According to ML-r2SCAN+rVV10, CaYCuTe2Se (P-1) has an electron effective mass m* of 0.49 m0.
At the ML-r2SCAN+rVV10 with HSE06 band edges level, hexagonal NbSe2(0001)/HfO2(011) [Pbca] (remark: this method failed a lab check) shows an n-SBH of 4.41 eV.
According to ML-r2SCAN+rVV10, Pnma GdAlO3(100) on Immm CsS(101) (remark: this method failed a lab check) has a work of separation of 0.64 J m-2.
According to an ML model of a learned potential, amorphous As68Al32 oxide has a density of 3.27 g cm⁻³.
At the ML-r2SCAN+rVV10 level, two-layer SbTcTe4 (remark: this method failed a lab check) shows a work of separation of 0.347 J m-2.
At the ML-r2SCAN+rVV10 level, TiO2(100) [P42/mnm]/rhombohedral AgScO2(01-12) (remark: this method failed a lab check) shows a work of separation of 0.98 J m-2.
According to ML-r2SCAN+U, a neutral O vacancy (V_O) in Ca2SnO4 (Cmce) (O-rich) has a formation energy E_f of 4.85 eV.
At the ML-r2SCAN level, V5WMg2 (P-4m2) shows a plasma energy of 2.40 eV.
According to ML-HSE06, Bi3SbO7 (Cmcm) has a predicted bandgap of 3.11 eV.
At the ML-r2SCAN level, LaTbFe3Co3O12 (Cmcm) shows a bulk modulus B of 213 GPa.
According to ML-r2SCAN+rVV10, amorphous 61.3In2O3–21GeO2–17.7MgO (mol%) (remark: a learned potential made the glass) has a density of 6.29 g cm⁻³.
According to ML-r2SCAN, amorphous Fe76B13Ta6W5 (remark: a learned potential made the glass) has a density of 9.15 g cm⁻³.
According to ML-r2SCAN+rVV10 with HSE06 band edges, 1L-SnSe on a Sn(100) electrode (remark: this method failed a lab check) has an n-SBH of 0.72 eV.
According to ML-HSE06, Br on Se's site in GaSe (R3m) (remark: further charges may be stable) has an ε(0/+) − E_v of 1.30 eV.
According to ML-r2SCAN, CaAgF5 (P-1) (remark: without LO-TO splitting) has a highest Γ-point phonon frequency of 583 1/cm.
According to ML-r2SCAN+rVV10 with HSE06 band edges, the orthorhombic FeSe2(101)/cubic Si(111) heterointerface, lattice match 2 has a VBM of FeSe2 relative to Si of -0.30 eV.
According to ML-r2SCAN+rVV10, amorphous In46Zn34Fe20 oxide (remark: a learned potential made the glass) has an elastic modulus (E) of 102 GPa.
According to ML-r2SCAN, BeCo2Pt2 (C2/m) has a predicted bandgap of 0.00 eV.
According to ML-HSE06, Sn2Mo2O8·H2O (C2/c) has a predicted bandgap of 3.03 eV.
According to ML-r2SCAN, W and Ni on each other's sites in Fe3Ni9W3C13 (P-6m2) (charge: 0) has an energy cost of swapping two nearby atoms of 1.42 eV.
According to ML-r2SCAN, a dilute V solute in Zr (P63/mmc) has a ΔH_sol (elemental solute reference) of 0.63 eV.
According to ML-r2SCAN, Rb2AgCl2F2 (I4/mmm) has a plasma energy of 2.04 eV.
According to ML-r2SCAN+U, NiSbF5 (P-1) (remark: without LO-TO splitting) has a highest Γ-point phonon frequency of 561 1/cm.
According to ML-r2SCAN+rVV10, amorphous Si39Ge42Te19 (remark: a learned potential made the glass) has an energy of formation ΔE_f of 0.15 eV/atom.